Estimated by a model fitted to DFT

At the surrogate r²SCAN+rVV10 level, a film of Mo(100) on AuZn(111) shows a work of interfacial separation of 3.59 J m⁻². According to surrogate r²SCAN+rVV10, a film of MoN(10-10) on ZrH2(101) has a work of interfacial separation of 2.86 J m⁻². At the surrogate r²SCAN+rVV10 level, a film of CuInS2(110) on LaOF(100) shows a work of interfacial separation of 1.22 J m⁻². According to surrogate r²SCAN+rVV10, a film of PrHg(111) on Rh(111) has a work of interfacial separation of 3.54 J m⁻².